Surrogate-model predictions

With estimated hybrid DFT (HSE06), we obtain for the Al-B pair (Al_C–B_C) in 4H-silicon carbide in P63mc (remark: shallow levels aren't counted) a charge-state transition level (-2/-1) referenced to the VBM of 2.27 eV.